Estimates, from a fitted model

For each compound: ML-estimated band-gap energy [electron-volts]; ML-estimated melting point T_m [K]; ML-estimated formation enthalpy per atom [eV/atom]; ML-estimated average volume per atom [Å³]; ML-estimated tensile modulus [GPa]
Zn9Sn3P10 is 1.01 1100 -0.28 20.0 110
TeS1.97Se0.03 is 1.77 550 0.01 26 28
Na0.968Nb0.032O is 2.96 960 -1.43 12.9 61
GdNbO3Te is 1.37 1700 -2.76 17.4 90
Tb4Al0.05Ga0.95SbS9 is 2.23 1500 -1.74 22 80
Sn2NiSe5 is 0.76 980 -0.42 24 50
KLaS3 is 2.69 1200 -1.75 27 43
C12H4Cl2I2O2S4 is 1.96 520 0.06 16.5 14